crystal; space group; functional; CB spin splitting [meV]
Rb6Ba4At2Pb12O29; P-1, no. 2; ML-r2SCAN+SOC; 0.0
TaIrSe4; Pmn21; ML-r2SCAN+SOC; 14.8
TaTc2PCl2F16; P-1, no. 2; ML-r2SCAN+SOC; 0.0
LaCs(SeO4)2; R-3, no. 148; ML-r2SCAN+SOC; 0.0
TlKS; Cmcm, no. 63; ML-r2SCAN+SOC; 0.0
Cs6Tl2Ga2Te3Mo4S16; P-1, no. 2; ML-r2SCAN+SOC; 0.0
SnSeO3; P21/c; ML-r2SCAN+SOC; 0.0
(P3N5H5Cl4)(P2O2NCl4); P-1, no. 2; ML-r2SCAN+SOC; 0.0
ScGaWO6; P-31c, no. 163; ML-r2SCAN+SOC; 0.0
Rb2LiAcBr6; Fm-3m; ML-r2SCAN+SOC; 0.0
Lu3VO7; Pnma; ML-r2SCAN+SOC; 0.0
C32H26O6; P-1; ML-r2SCAN+SOC; 0.0